Machine-learning estimates for real and hypothetical materials:

ML-r2SCAN+rVV10 run on amorphous Si56Zn36Zr8 oxynitride with 32% N (remark: a learned potential made the glass) finished: formation energy E_f = -2.04 eV atom⁻¹
ML-r2SCAN+rVV10 run on rhombohedral Ga2O3 (01-12) deposited on trigonal CaMg2As2 (0001) (remark: this method failed a lab check) finished: work of separation = 1.50 J/m²
ML-r2SCAN run on ScLuB4 (space group Immm) finished: rigidity modulus = 193 GPa
ML-r2SCAN with HSE06's shift run on amorphous Y95Si5 oxynitride with 50% N (remark: a learned potential made the glass; this method failed a lab check) finished: estimated Tauc gap = 2.99 eV